Values estimated by a neural network for possibly hypothetical materials.

formula, space group, case, method, κ-weighted median phonon speed [km/s]
V4CaNa2O12, "P4/nbm, no. 125", absolute temperature 300 K, ML-DFT (r2SCAN), 2.70
KAcHfO4, I4mm, at 300 K, ML-DFT (r2SCAN), 2.62